- Ag3Co2RhIn3 (P-62m): ML-r²SCAN C44 44.0 GPa
- UFeO5 (Pbcm): ML-r2SCAN+U C44 50.8 GPa
- Sb2F7 (P2_1/m): ML-r2SCAN+rVV10 C44 14.9 GPa
- HfSc5C5 (C2/m): ML-r²SCAN C44 94.0 GPa